Values estimated by a neural network (not first-principles results).

When Nb3Co4ZnGe4 (I-42m) is calculated with ML-GW (G₀W₀@HSE06), the predicted energy gap is 0.34 eV.
When two-layer TaPd2Te2 is calculated with ML-r2SCAN+rVV10 (remark: this method failed a lab check), the work of adhesion is 0.374 J/m2.
We ran ML-r2SCAN+rVV10 on a learned potential's paths on Ba migration by the vacancy mechanism in BaIn2P2 (P63/mmc) (path: the easiest) and found that its migration barrier is 1.33 eV.
When Ti0.47La0.3Y0.23O1.735 glass is calculated with ML-DFT (r2SCAN) (remark: a learned potential made the glass), the low-frequency dielectric constant is 23.7.
We ran ML-r2SCAN+rVV10 on Ag(110)/single-layer α-In2Se3 (octahedral In down) and found that its unrelaxed work of adhesion is 0.91 J/m2.
We ran ML-r2SCAN+rVV10 on Bi0.36Y0.32Te0.32 glass (remark: a learned potential made the glass) and found that its formation energy per atom (E_form) is -0.68 eV per atom.
When AlTlSiO4 (P21/c, No. 14) is calculated with ML-r2SCAN+rVV10, the compression modulus is 49.3 GPa.
We ran ML-DFT (r2SCAN) on La2As (I4/mmm, No. 139) and found that its predicted energy gap is 0.00 eV.
When AgIrY2 (P21/m, No. 11) is calculated with ML-DFT (r2SCAN), the compression modulus is 88 GPa.
We ran ML-DFT (r2SCAN) on NdB3C3 (R-3c, No. 167) and found that its compression modulus is 171 GPa.
We ran ML-r2SCAN+rVV10 on Rb3AlS3 (C2/m) (remark: without LO-TO splitting) and found that its highest Γ-point phonon frequency is 483 cm^-1.
When As4O6 (P63/mmc) is calculated with ML-r2SCAN+rVV10 (remark: without LO-TO splitting), the highest Γ-point phonon frequency is 869 cm^-1.